Estimated by a model fitted to DFT

wurtzite AlN (space group P6₃mc), zinc substitutional on aluminum paired with the nitrogen self-interstitial by ML-HSE06 hybrid DFT => binding energy (positive if they attract) (between neutral defects) 2.41 eV
baddeleyite (ZrO₂), carbon substitutional on zirconium paired with a lithium substitutional on zirconium by ML-estimated HSE06 hybrid DFT => binding energy (positive if they attract) (C_Zr(+1) + Li_Zr(+1) → C_Zr–Li_Zr(+2)) 1.19 eV
diamond-cubic Ge, substitutional carbon dopant paired with a substitutional manganese dopant by ML-HSE06 hybrid DFT => binding energy (positive if they attract) (C_Ge(0) + Mn_Ge(-1) → C_Ge–Mn_Ge(-1)) 0.49 eV
ordered Hf₀.₅Zr₀.₅O₂ (space group Pc), iron substitutional on hafnium paired with a strontium substitutional on hafnium, ordered alloy structure by surrogate HSE06 hybrid DFT => binding energy (positive if they attract) (Fe_Hf(-1) + Sr_Hf(-2) → Fe_Hf–Sr_Hf(-3)) -0.09 eV
wurtzite GaN (space group P63mc), F on N's site next to interstitial Fe by ML-predicted HSE06 hybrid DFT => binding energy (positive if they attract) (F_N(0) + Fe_i(0) → F_N–Fe_i(0)) 0.89 eV
CuAu-type In₀.₅Ga₀.₅As, manganese substitutional on indium paired with a silicon substitutional on indium, ordered alloy structure by surrogate HSE06 hybrid DFT => binding energy (positive if they attract) (Mn_In(-1) + Si_In(+1) → Mn_In–Si_In(0)) 0.25 eV
monoclinic HfO₂, zirconium substitutional on hafnium paired with interstitial hydrogen by estimated HSE06 hybrid DFT => binding energy (positive if they attract) (between neutral defects) 0.21 eV
cubic InP (space group F4̄3m), silicon substitutional on indium paired with interstitial beryllium by ML-predicted HSE06 hybrid DFT => binding energy (positive if they attract) (Fermi level at the conduction band's bottom) 0.48 eV
zincblende GaP, germanium substitutional on gallium paired with a tellurium substitutional on phosphorus by ML-estimated HSE06 hybrid DFT => binding energy (positive if they attract) (between neutral defects) -0.12 eV
bixbyite In₂O₃, beryllium substitutional on indium paired with a niobium substitutional on indium by ML-estimated HSE06 hybrid DFT => binding energy (positive if they attract) (between neutral defects) 2.49 eV
alpha-SnO (space group P4/nmm), potassium substitutional on tin paired with interstitial carbon by estimated HSE06 hybrid DFT => binding energy (positive if they attract) (K_Sn(-1) + C_i(+2) → K_Sn–C_i(+1)) 0.89 eV
α-quartz SiO₂, cadmium substitutional on silicon paired with interstitial hydrogen by surrogate HSE06 hybrid DFT => binding energy (positive if they attract) (between neutral defects) 6.17 eV
theta-Al2O3 (space group C2/m), Be on Al's site next to Te on O's site by estimated HSE06 hybrid DFT => binding energy (positive if they attract) (Be_Al(-1) + Te_O(+1) → Be_Al–Te_O(0)) 1.8 eV
C (space group Fd-3m), Be on C's site next to Bi on C's site by estimated HSE06 hybrid DFT => binding energy (positive if they attract) (Be_C(-1) + Bi_C(+1) → Be_C–Bi_C(0)) 3.96 eV
wurtzite BeO (space group P6₃mc), molybdenum substitutional on beryllium paired with interstitial lithium by ML-estimated HSE06 hybrid DFT => binding energy (positive if they attract) (Mo_Be(+2) + Li_i(+1) → Mo_Be–Li_i(+3)) -1.47 eV
2H-MoS₂, beryllium substitutional on molybdenum paired with a carbon substitutional on sulfur by ML-predicted HSE06 hybrid DFT => binding energy (positive if they attract) (Be_Mo(-2) + C_S(-1) → Be_Mo–C_S(-3)) -0.2 eV
Cu₂O (space group Pn3̄m), interstitial nitrogen paired with interstitial nickel by ML-HSE06 hybrid DFT => binding energy (positive if they attract) (N_i(0) + Ni_i(+1) → N_i–Ni_i(+1)) 1.06 eV
rutile SnO₂ (space group P4₂/mnm), carbon substitutional on oxygen paired with a fluorine substitutional on oxygen by estimated HSE06 hybrid DFT => binding energy (positive if they attract) (C_O(-1) + F_O(+1) → C_O–F_O(0)) 0.72 eV
B4 ZnO, cadmium substitutional on zinc paired with interstitial nitrogen by ML-estimated HSE06 hybrid DFT => binding energy (positive if they attract) (Cd_Zn(0) + N_i(-1) → Cd_Zn–N_i(-1)) 0.12 eV
diamond cubic Si (space group Fd-3m), Ag on Si's site next to C on Si's site by ML-HSE06 hybrid DFT => binding energy (positive if they attract) (Ag_Si(0) + C_Si(0) → Ag_Si–C_Si(0)) 0.77 eV
zincblende Si₀.₅Ge₀.₅ (space group F4̄3m), gallium substitutional on silicon paired with a magnesium substitutional on silicon, ordered alloy structure by surrogate HSE06 hybrid DFT => binding energy (positive if they attract) (Fermi level at mid-gap) -0.43 eV
zincblende CdTe, carbon substitutional on cadmium paired with the cadmium self-interstitial by ML-HSE06 hybrid DFT => binding energy (positive if they attract) (C_Cd(0) + Cd_i(0) → C_Cd–Cd_i(0)) 1.5 eV
cubic BAs (space group F-43m), Y on B's site next to interstitial H by ML-HSE06 hybrid DFT => binding energy (positive if they attract) (Y_B(0) + H_i(+1) → Y_B–H_i(+1)) 0.78 eV
beta-Si₃N₄ (space group P6₃/m), interstitial hydrogen paired with interstitial sodium by ML-estimated HSE06 hybrid DFT => binding energy (positive if they attract) (between neutral defects) 3.79 eV
rutile GeO2 (space group P42/mnm), Nb on Ge's site next to Sb on Ge's site by estimated HSE06 hybrid DFT => binding energy (positive if they attract) (between neutral defects) -0.2 eV
hexagonal La2O3 (space group P-3m1), Zn on La's site next to interstitial H by surrogate HSE06 hybrid DFT => binding energy (positive if they attract) (Zn_La(-3) + H_i(-1) → Zn_La–H_i(-4)) 0.01 eV
ZrSiO4 (space group I41/amd), Ag on Zr's site next to Re on Zr's site by estimated HSE06 hybrid DFT => binding energy (positive if they attract) (Fermi level at the valence band's top) -0.05 eV
hexagonal BN, silicon substitutional on boron paired with a strontium substitutional on boron by ML-estimated HSE06 hybrid DFT => binding energy (positive if they attract) (Si_B(+1) + Sr_B(0) → Si_B–Sr_B(+1)) 0.96 eV
fluorite CaF₂, aluminum substitutional on calcium paired with a phosphorus substitutional on fluorine by ML-predicted HSE06 hybrid DFT => binding energy (positive if they attract) (Al_Ca(+1) + P_F(-1) → Al_Ca–P_F(0)) 2.13 eV
zincblende GaSb, magnesium substitutional on gallium paired with a sulfur substitutional on antimony by estimated HSE06 hybrid DFT => binding energy (positive if they attract) (Fermi level at the valence band's top) 0.86 eV
zincblende GaAs (space group F4̄3m), interstitial fluorine paired with interstitial nickel by surrogate HSE06 hybrid DFT => binding energy (positive if they attract) (Fermi level at the conduction band's bottom) 0.28 eV
HfSiO4 (space group I41/amd), Nb on Hf's site next to W on Si's site by ML-estimated HSE06 hybrid DFT => binding energy (positive if they attract) (Nb_Hf(-1) + W_Si(0) → Nb_Hf–W_Si(-1)) 0.74 eV